Estimated by a model fitted to DFT

monoclinic HfO2 [P21/c], C on Hf's site next to S on O's site
functional: ML-estimated HSE
remark: shallow levels aren't counted
(2-/4-) charge transition level above the VBM: 5.06 eV